# Predictions of a model fitted to DFT for possibly hypothetical materials (not first-principles results)

Mn2VIr in I-4m2
functional: ML-r²SCAN
bulk modulus: 157 GPa

EuGa4 in I4/mmm
functional: ML-r2SCAN+D3
bulk modulus: 64 GPa

HfMnRhGa in I-4m2
functional: ML-r²SCAN
bulk modulus: 146 GPa

La2NbAg in Pmma
functional: ML-r²SCAN
bulk modulus: 50 GPa

GaF3 in Cmmm
functional: ML-r²SCAN
bulk modulus: 84 GPa

MnAu2S2 in P-3m1
functional: ML-PBEsol
bulk modulus: 108 GPa

K2Fe(SeO3)2 in R-3m
functional: ML-r2SCAN+U
bulk modulus: 55 GPa

SrPdSn2Ge in I4mm
functional: ML-r²SCAN
bulk modulus: 67 GPa